Machine-learning estimates, not calculations

ML-r2SCAN+rVV10 run on Cu3Au(111) on V-ended VB2(0001) (aluminium diboride structure) (remark: this method has passed no lab check, and failed one on pairs that react) finished: interface separation energy = 4.08 J/m^2
ML-r2SCAN+rVV10 run on rhombohedral AgScO₂(01-12) grown on orthorhombic YScO₃(100) finished: work of separation per unit area = 1.44 J/m^2
ML-r2SCAN+rVV10 run on Pnma IrGe(001) on R-3m GeSb2Te4(0001) (remark: this method failed a lab check: work of separation) finished: work of separation per unit area = 0.81 J/m^2
ML-r2SCAN+rVV10 run on hexagonal Ru(0001) grown on tetragonal K₂PdCl₄(100) (remark: this method failed a lab check: work of separation) finished: work of separation per unit area = 0.65 J/m^2
ML-r2SCAN+rVV10 run on tetragonal Zr₂Si(101) grown on tetragonal Pt₂Si(101) finished: work of separation per unit area = 3.93 J/m^2
ML-r2SCAN+rVV10 run on Fm-3m Co(100) on Im-3m Nb(100) finished: work of separation per unit area = 4.2 J/m^2
ML-r2SCAN+rVV10 run on Pna21 CdP2(100) on Immm RbO(011) finished: work of separation per unit area = 0.41 J/m^2
ML-r2SCAN+rVV10 run on orthorhombic Zr₃AlN(021) grown on cubic TmAu(110) finished: work of separation per unit area = 2.75 J/m^2
ML-r2SCAN+rVV10 run on cubic ScSb(100) grown on tetragonal Ca₂ZnN₂(001) (remark: this method failed a lab check: work of separation) finished: work of separation per unit area = 0.72 J/m^2
ML-r2SCAN+rVV10 run on Cmce Ga(111) on Pmc21 InGaN2(100) [wurtzite (11-20)] (remark: this method failed a lab check: work of separation) finished: work of separation per unit area = 1.96 J/m^2
ML-r2SCAN+rVV10 run on orthorhombic LaFeO₃(100) grown on monoclinic YTaO₄(001) finished: work of separation per unit area = 1.56 J/m^2
ML-r2SCAN+rVV10 run on cubic Ti₃AlC(111) grown on hexagonal Nb₅N₆(0001) finished: work of separation per unit area = 2.43 J/m^2
ML-r2SCAN+rVV10 run on HfSiO₄(101) (zircon type)–Ru(0001) interface (remark: this method failed a lab check: a work of adhesion's change between two substrates) finished: interface separation energy = 1.38 J/m^2
ML-r2SCAN+rVV10 run on Pm-3m NbIr3(110) on Ibam Ba2ZnAs2(010) (remark: this method failed a lab check: work of separation) finished: work of separation per unit area = 2.16 J/m^2
ML-r2SCAN+rVV10 run on tetragonal NbPd₃(112) grown on monoclinic Sr₂Ru₃O₁₀(100) finished: work of separation per unit area = 2.85 J/m^2
ML-r2SCAN+rVV10 run on Pnma SrZnO2(001) on R-3m YOF(0001) finished: work of separation per unit area = 1.48 J/m^2
ML-r2SCAN+rVV10 run on I4/mmm In(110) on Pnma MoGe2(001) finished: work of separation per unit area = 2.49 J/m^2
ML-r2SCAN+rVV10 run on cubic TbMg(111) grown on cubic LaAlO₃(110) (remark: this method failed a lab check: work of separation) finished: work of separation per unit area = 1.66 J/m^2
ML-r2SCAN+rVV10 run on tetragonal Fe₂B(001) grown on orthorhombic CaBr₂(010) (remark: this method failed a lab check: work of separation) finished: work of separation per unit area = 0.67 J/m^2
ML-r2SCAN+rVV10 run on Pm-3m HfRu(110) on Pm-3m NiAl(110) finished: work of separation per unit area = 3.99 J/m^2
ML-r2SCAN+rVV10 run on P63/mmc MgMoN2(10-10) on C2/c BiO2(100) finished: work of separation per unit area = 2.2 J/m^2
ML-r2SCAN+rVV10 run on cubic KCl(100) grown on cubic CdTe(100) finished: work of separation per unit area = 0.32 J/m^2
ML-r2SCAN+rVV10 run on tetragonal SrNb₄O₆(001) grown on tetragonal Pt₂Si(112) finished: work of separation per unit area = 1.89 J/m^2
ML-r2SCAN+rVV10 run on Pd₂Si(0001) (Fe2P type)–Ti(0001) interface (remark: this method has passed no lab check, and failed one on pairs that react) finished: interface separation energy = 4.02 J/m^2